Estimates for ideal, clean interfaces

Formula & Theory & Ideal work of separation (W$_{sep}$) [J/m^2] \\
\hline
SiC(110) [F$\bar{4}$3m]/SrAgP(0001) & estimated r²SCAN+rVV10 & 1.21 \\